Machine-learning estimates, not calculations

| Crystal | Method | Remark | Work of separation W_sep [J/m^2] |
|---|---|---|---|
| Nb₅N₆ (101̄0) (P6₃/mcm) with a Th (100) (Fm3̄m) overlayer | ML-estimated r2SCAN+rVV10 | - | 4 |
| P6/mmm ZrB2(11-20) on R-3m Ba2NF(10-14) | ML-estimated r2SCAN+rVV10 | this method failed a lab check: work of separation | 1.5 |
| Sc₂O₂S (0001) (P6₃/mmc) with an AlF₃ (0001) (R3̄c) overlayer | ML-estimated r2SCAN+rVV10 | - | 0.83 |
| BaMg₂As₂ (0001) (P3̄m1) with a MgTe (101̄0) (P6₃mc) overlayer | ML-estimated r2SCAN+rVV10 | - | 0.87 |
| Fe (111) (Im3̄m) with a MoTe₂ (001) (P2₁/m) overlayer | ML-estimated r2SCAN+rVV10 | - | 1.55 |
| GeS (001) (Pnma) with a Nb₃Se₄ (101̄0) (P6₃/m) overlayer | ML-estimated r2SCAN+rVV10 | this method failed a lab check: work of separation | 1 |
| Sr₃SiO (100) (Pnma) with a Nb₃Sn (110) (Pm3̄n) overlayer | ML-estimated r2SCAN+rVV10 | this method failed a lab check: work of separation | 1.95 |
| PbF₂ (110) (Fm3̄m) with a KTbS₂ (101̄4) (R3̄m) overlayer | ML-estimated r2SCAN+rVV10 | - | 0.71 |